Estimated by a model fitted to DFT

ML-predicted HSE06 predicts that a F_i interstitial beside P on the O site in monoclinic HfO2 (P21/c) (remark: shallow levels aren't counted) has a +6/+4 level, VBM-referenced of 1.2 eV. estimated HSE06 gives P at a site normally held by C directly beside the Se_C substitutional defect in 4H-SiC a binding energy of the 0 complex of -0.07 eV.